Compound & Space group & Functional & ε(0) \\
\hline
Mg$_3$Zn$_2$O$_5$ & Cmcm & ML-r2SCAN and HSE06 & 14.2 \\